Values estimated by a neural network for real and hypothetical materials:

With ML-r²SCAN, we obtain for AlInSiO5 (Pnma) an electronic permittivity by r2SCAN of 3.0.